Approximate values from a learned model for known or invented materials:

Calculations on the ZrGa2/InAs (110) metal-semiconductor junction with ML-DFT (r2SCAN) yield a specific interface energy γ_i of 0.74 J m-2.
Calculations on Ta4ZnGa10Al in P4mm with ML-DFT (r2SCAN) yield an estimated band-gap energy of 0.00 eV.
With ML-hybrid DFT (HSE06), we obtain for a (010)-oriented Sc2HfS5 surface in Cmcm (from the bulk band edges) a VBM depth below vacuum of 6.96 eV.
Calculations on La2Cu3AgSn4 in P-4m2 with ML-DFT (r2SCAN) yield an estimated band-gap energy of 0.00 eV.
Calculations on C on the O site (C_O) in orthorhombic inverse perovskite Sr3SiO with ML-r2SCAN+rVV10 with HSE06 band edges (remark: further charges may be stable) yield a (0/-1) defect level above the top of the valence band of 0.15 eV.
Calculations on WSi2N4 monolayer in contact with Ru (10-11) with ML-r2SCAN+rVV10 yield a W_ad (unrelaxed) of 0.61 J m-2.
Calculations on Tl (0001) on top of LiAlO2 (100) with ML-r2SCAN+rVV10 with HSE06 band edges yield an n-type Schottky barrier of 2.02 eV.
Calculations on Ru(0001) on HfGeO4(001) (scheelite structure) with ML-r2SCAN+rVV10 with HSE06 band edges yield an n-type Schottky barrier of 2.24 eV.
Calculations on a neutral Se-site vacancy (V_Se) in Ag3ScSe3 in P21/m (Se-rich) with ML-DFT (r2SCAN) yield a formation energy E_f of 1.59 eV.
Calculations on Sc8Bi2Sb5Se5S6 in P-3 with ML-r2SCAN+rVV10 yield an estimated band-gap energy of 0.00 eV.
Calculations on the (11-20) surface of RaZn3O4 in P3m1 with ML-DFT (r2SCAN) yield a VBM depth below vacuum of 4.57 eV.
With ML-r2SCAN+U, we obtain for BaHoCo4O7 in Cmc21 a static relative permittivity of 16.2.
With ML-r2SCAN+U, we obtain for MnSnGeO5 in P-1 an effective mass of electrons of 0.33 m0.
With ML-r2SCAN with HSE06 band edges, we obtain for the V2Ga5/InAlP2 (110) metal-semiconductor junction (remark: this method failed a lab check) an n-type Schottky barrier of 1.05 eV.
With ML-r2SCAN with HSE06 band edges, we obtain for TiNi on 6H-SiC(0001) (remark: this method failed a lab check) an n-type Schottky barrier of 0.83 eV.
With ML-r2SCAN+rVV10, we obtain for Bi2In4S9 (001) with a Mo3Si (111) overlayer, lattice match 2 (remark: this method failed a lab check) a work of interfacial separation of 2.76 J m-2.
With ML-HSE06 on a learned potential's paths, we obtain for O vacancy (V_O) diffusion in Ba5SrO6 in C2/m (ion charge: -2, path: the easiest) a barrier height for migration of 0.80 eV.
With ML-DFT (r2SCAN), we obtain for Ge in Ni at 550 K a GB segregation free energy of -0.38 eV.
Calculations on Zr3PdPt2ZnAl2 in Amm2 with ML-DFT (r2SCAN) yield an estimated band-gap energy of 0.00 eV.
Calculations on Na2SF7 in C2/c with ML-DFT (r2SCAN) yield an effective mass of electrons of 23.0 m0.
With ML-hybrid DFT (HSE06), we obtain for ScAsSe4 in I222 an estimated band-gap energy of 1.34 eV.
With ML-r2SCAN+rVV10, we obtain for amorphous Si0.7P0.16B0.07La0.07O2.01 (remark: a learned potential made the glass) a Young modulus of 57 GPa.
Calculations on Cs2NaP3O9 in P63/m with ML-DFT (r2SCAN) yield an estimated band-gap energy of 6.00 eV.
Calculations on Mn3Cr2S3O12 in Ia-3d with ML-hybrid DFT (HSE06) yield an estimated band-gap energy of 4.22 eV.